BrF2FrO2 in Pca21, no. 29
functional: ML-r²SCAN
static dielectric constant κ: 5.78

niobium vanadium oxide (NbVO4) in C2/m, no. 12
functional: ML-r2SCAN+U and HSE06
static dielectric constant κ: 14.4